Estimates for ideal, clean interfaces

At the estimated r²SCAN+rVV10 level, a film of orthorhombic Nb₅B₆ (010) on orthorhombic Ta₅B₆ (111) shows a work of separation W_sep of 5.42 J m⁻².